Estimates, from a fitted model

Table. ML-estimated band gap [electronvolts].
Sr4AsSe12 | 1.50
NdNa3Sb2 | 0.75
KZrAgTe3 | 0.56
Bi25AlO39 | 3.07
Ca4Zr3S10 | 1.94
ZrCdMgSe4 | 1.75
YZnAs0.8P0.2O | 1.84
Sr4CuC4AgO4 | 2.44
RbCa2AsRh2O8 | 2.25
YSeGa0.05B0.95O2 | 3.31
Sb0.4Bi0.6SCl | 1.89
Nd0.1La0.9FeO3 | 2.16
Ga0.2Mn0.8V4Se8 | 0.36
HgCsSbS3 | 2.30
Sr1.6Co0.4InMoO6 | 1.54
Li4KGeClO8 | 6.11
Ca3P3O10F | 7.76
CsTe2Ag3 | 0.87
RbSrAsSe4 | 1.97
La4S7 | 2.48
Rb3K(MoO4)2 | 4.76
RbNi2Te3 | 0.35
Fe0.98Sb0.02Cl2 | 3.74
ordered Zn0.5Hg1.5C3S3BrN3 | 3.42
Ge0.6TePb0.4 | 0.47
Tl6TeI4 | 1.77
Nb2Rb3AsS11 | 2.04
NaPS2 (space group No. 14) | 2.61
Dy3Al0.15Ga0.35SiS7 | 2.62
BiSH0.1Cl0.9 | 1.85
Cs2AgLa0.6Sb0.4Cl6 | 3.27
Ag2SiTe3 (space group Cc) | 0.82